Values estimated by a neural network (not calculations).

junction between Cd0.6875Zn0.3125Se and In0.0625Al0.5625Ga0.375As0.5Sb0.5 grown on GaAs0.25P0.75(110) by ML-HSE06+SOC (remark: this method failed a lab check) → hole barrier from the first layer into the second -1.17 eV
Li5Co2MnO8 (P1) by ML-r2SCAN+U → energy of formation -1.82 eV per atom
Be5Au in contact with ZnS(001) by ML-r2SCAN with HSE06 band edges (remark: this method failed a lab check) → electron barrier 1.02 eV
amorphous silicon zirconium oxynitride (Si0.74Zr0.26O1.556N0.296) by ML-DFT (r2SCAN) (remark: a learned potential made the glass) → static dielectric constant 7.5
amorphous Al69Mg31 oxynitride with 38% N by ML-r2SCAN+rVV10 (remark: a learned potential made the glass) → Young's modulus 166 GPa
a-Se0.59Sb0.32Sr0.09 by ML-r2SCAN with HSE06's shift (remark: a learned potential made the glass; this method failed a lab check) → estimated Tauc gap 1.38 eV
VPt2 in contact with InGaAs2(001) by ML-r2SCAN with HSE06 band edges (remark: this method failed a lab check) → electron barrier 0.04 eV
film of crystalline TaC on a-Al2O3 by ML-DFT (r2SCAN) (remark: a learned potential made the glass) → unrelaxed work of separation 1.45 J/m²